Task: estimate the ML-r2SCAN+rVV10 result for SrSi2As2 [P4_2mc].
Answer: bulk modulus 60 GPa

Q: What does ML-r2SCAN+D4 give for La2Au2Al [Immm]?
A: The bulk modulus is 76 GPa.

Q: What does ML-r2SCAN+rVV10 give for S22H10Ti2F4 [P-1]?
A: The bulk modulus is 14.0 GPa.

Task: estimate the ML-r²SCAN result for Cs4K3AlAs2 [C2/m].
Answer: bulk modulus 8.0 GPa